Neural-network predictions for possibly hypothetical materials

an ML model of a learned potential run on amorphous SiAsSbTeSe (atomic ratio Si:As:Sb:Te:Se = 16:34:13:30:7) finished: mass density (ρ) = 4.78 g/cm^3
an ML model of a learned potential run on amorphous La–Si–Sr–Y–O–N (18.9 at.% La, 15.3 at.% Si, 2.8 at.% Sr, 2.4 at.% Y, 51.6 at.% O and 9.1 at.% N) finished: mass density (ρ) = 4.93 g/cm^3
an ML model of a learned potential run on SiO₂-SrO-Sc₂O₃ glass (32 mol% SrO and 3.1 mol% Sc₂O₃, balance SiO₂) finished: mass density (ρ) = 3.11 g/cm^3
an ML model of a learned potential run on amorphous SiTeS (atomic ratio Si:Te:S = 11:17:72) finished: mass density (ρ) = 2.72 g/cm^3
an ML model of a learned potential run on amorphous Si22.1Al12.1Y1.4O64.4 finished: mass density (ρ) = 2.46 g/cm^3
an ML model of a learned potential run on amorphous Ta45Ga37Y18 oxynitride with 11% N finished: mass density (ρ) = 6.09 g/cm^3
an ML model of a learned potential run on amorphous GeSbTe (atomic ratio Ge:Sb:Te = 38:15:47) finished: mass density (ρ) = 5.61 g/cm^3
an ML model of a learned potential run on amorphous Si17.7Al17.3Ta1.1O64 finished: mass density (ρ) = 2.64 g/cm^3
an ML model of a learned potential run on amorphous Al23.6Si12.2Mg2.3O62 finished: mass density (ρ) = 2.66 g/cm^3
an ML model of a learned potential run on amorphous AsTeS (atomic ratio As:Te:S = 42:46:12) finished: mass density (ρ) = 5.00 g/cm^3
an ML model of a learned potential run on amorphous As19Ge6Te56Sb19 finished: mass density (ρ) = 5.67 g/cm^3
an ML model of a learned potential run on amorphous Si22.3Sr7.8Al7.1O62.9 finished: mass density (ρ) = 2.84 g/cm^3
an ML model of a learned potential run on amorphous GaSbTeS (atomic ratio Ga:Sb:Te:S = 14:27:15:44) finished: mass density (ρ) = 4.55 g/cm^3
an ML model of a learned potential run on amorphous Sb75Al25 oxide finished: mass density (ρ) = 4.19 g/cm^3
an ML model of a learned potential run on amorphous Si–Sc–O–N (28.6 at.% Si, 10.1 at.% Sc, 39.2 at.% O and 22.1 at.% N) finished: mass density (ρ) = 2.89 g/cm^3
an ML model of a learned potential run on amorphous Mg26.8Al10.4Ga8.2O54.6 finished: mass density (ρ) = 3.20 g/cm^3